Note: every value here is a machine-learned estimate of the named method's result; none was calculated or measured. Some random noise has been added.

Within the ML-estimated HSE06 approximation, the binding energy (neutral pair relative to its separate neutral parts, positive if bound) for a defect pair in monoclinic HfO2 with a single Au interstitial next to one In atom in place of a host Hf atom takes the value 1.45 eV.
At the ML-estimated HSE06 level, the defect-pair binding energy for a pair of adjacent defects in SiGe (F-43m) comprising Au at an interstitial site and the vanadium interstitial (remark: all defects neutral) is 0.51 eV.
With ML-estimated r2SCAN, the film-substrate work of separation (including relaxation, with the impurity remaining on the surface where it is more stable) for Ag(111) in contact with B-type pentoxide-type Nb2O5(111) across an interface containing a sheet density of 1.4e15 Mg atoms per cm² (remark: not checked against measurements) is 2.09 J/m².
Turning to one Cu atom in an interstitial position at the boundary between SiGe(001) and a film of Tm (remark: an idealized interface), the ML-estimated r2SCAN dopant segregation energy (best interface site relative to the semiconductor interior, negative if the interface is preferred) amounts to -2.2 eV.
